Estimated by a model fitted to DFT

1. α-quartz GeO2 in P3_121, #152, phosphorus interstitial migration, charge state +1: ML-predicted HSE migration barrier 1.36 eV
2. zircon-type HfSiO4 in I4_1/amd, #141, vanadium interstitial migration, charge state +1: ML-predicted r²SCAN migration barrier 0.87 eV